ML estimates for possibly hypothetical materials (not calculations)

[ML-r2SCAN] BaPd8P4 in I4/m: elastic constant C66 = 33.2 GPa
[ML-r2SCAN] monoclinic Ni5Pd4 in No. 13: elastic constant C66 = 69.5 GPa